Estimates, from a fitted model

# ML-estimated thermal conductivity κ [W/(m K)]; ML-estimated Debye temperature [K]; ML-estimated formation enthalpy [eV per atom]
K2YLuF8, 2.74 328 -4.02
SeO, 3.74 189 -0.55
NbGaGeO6, 3.65 581 -2.37
TbCu3(OH)6Br3 (space group P-3m1), 2.10 279 -1.31
HoTlSe2 (space group R-3m), 1.13 182 -1.51
Er2Re5O13, 5.0 412 -2.26
Ba0.77Hg0.23S, 0.99 209 -1.90
KNbSnTeSe3, 0.61 169 -0.80